According to ML-r2SCAN+rVV10, AsF5 (No. 15) (remark: without LO-TO splitting) has a highest-frequency Γ mode without LO–TO splitting of 808 cm-1. At the ML-DFT-r2SCAN level, As5ZnTe4 (No. 25) (remark: without LO-TO splitting) shows a highest-frequency Γ mode without LO–TO splitting of 210 cm-1. At the ML-r2SCAN+rVV10 level, PdTeMoO8 (P3m1) (remark: without LO-TO splitting) shows a highest-frequency Γ mode without LO–TO splitting of 896 cm-1. At the ML-DFT-r2SCAN level, As2O5 (Pnma) (remark: without LO-TO splitting) shows a highest-frequency Γ mode without LO–TO splitting of 1007 cm-1. At the ML-DFT-r2SCAN level, Cu7V15Al15Hf7 (No. 186) (remark: without LO-TO splitting) shows a highest-frequency Γ mode without LO–TO splitting of 417 cm-1. At the ML-DFT-r2SCAN level, Ta2Mo2Ca3O12 (No. 2) (remark: without LO-TO splitting) shows a highest-frequency Γ mode without LO–TO splitting of 842 cm-1. According to ML-r2SCANh, CsRaSrNb3O10 (P-1) (remark: without LO-TO splitting) has a highest-frequency Γ mode without LO–TO splitting of 910 cm-1. At the ML-DFT-r2SCAN level, C4H12AlN (P21/c) (remark: without LO-TO splitting) shows a highest-frequency Γ mode without LO–TO splitting of 3184 cm-1. At the ML-r2SCAN+rVV10 level, GaLiSe2 (No. 15) (remark: without LO-TO splitting) shows a highest-frequency Γ mode without LO–TO splitting of 326 cm-1. At the ML-r2SCAN+rVV10 level, Cr2CdSe3S (No. 44) (remark: without LO-TO splitting) shows a highest-frequency Γ mode without LO–TO splitting of 344 cm-1. At the ML-DFT-r2SCAN level, Bi25In27O (No. 1) (remark: without LO-TO splitting) shows a highest-frequency Γ mode without LO–TO splitting of 260 cm-1. According to ML-r2SCANh, LiScC2N4 (No. 60) (remark: without LO-TO splitting) has a highest-frequency Γ mode without LO–TO splitting of 2242 cm-1. According to ML-r2SCAN+rVV10, KSn2I5 (Cmm2) (remark: without LO-TO splitting) has a highest-frequency Γ mode without LO–TO splitting of 136 cm-1. At the ML-DFT-r2SCAN level, AgSrOF (No. 129) (remark: without LO-TO splitting) shows a highest-frequency Γ mode without LO–TO splitting of 450 cm-1. At the ML-r2SCAN+U level, Cd5V3O25P6 (No. 15) (remark: without LO-TO splitting) shows a highest-frequency Γ mode without LO–TO splitting of 1192 cm-1. According to ML-r2SCAN+rVV10, HfIn2MgSe4 (No. 10) (remark: without LO-TO splitting) has a highest-frequency Γ mode without LO–TO splitting of 247 cm-1. At the ML-DFT-r2SCAN level, LuPO4 (P6222) (remark: without LO-TO splitting) shows a highest-frequency Γ mode without LO–TO splitting of 1152 cm-1. According to ML-DFT-r2SCAN, Na2LiZn2F7 (P-421m) (remark: without LO-TO splitting) has a highest-frequency Γ mode without LO–TO splitting of 556 cm-1. According to ML-r2SCAN+rVV10, Ga2InKI4 (No. 10) (remark: without LO-TO splitting) has a highest-frequency Γ mode without LO–TO splitting of 138 cm-1. According to ML-r2SCAN+U, BaSrFe4O8 (P-31m) (remark: without LO-TO splitting) has a highest-frequency Γ mode without LO–TO splitting of 807 cm-1. At the ML-DFT-r2SCAN level, ZnSrBaP2 (No. 36) (remark: without LO-TO splitting) shows a highest-frequency Γ mode without LO–TO splitting of 276 cm-1. According to ML-r2SCAN+rVV10, ThLaCsO4 (No. 19) (remark: without LO-TO splitting) has a highest-frequency Γ mode without LO–TO splitting of 609 cm-1. At the ML-DFT-r2SCAN level, ordered Hf1.5Zr0.5WO7 (No. 123) (remark: without LO-TO splitting) shows a highest-frequency Γ mode without LO–TO splitting of 921 cm-1. According to ML-DFT-r2SCAN, NaBrO3 (No. 160) (remark: without LO-TO splitting) has a highest-frequency Γ mode without LO–TO splitting of 816 cm-1.